Learned estimates of DFT results for known or invented materials (not first-principles results):

formula	symmetry	functional	estimated bandgap [eV]
monoclinic Cs4NaSnWO3F9	P21/m, no. 11	ML-HSE	5.4
AuS2Cl2	P-1	ML-HSE	1.4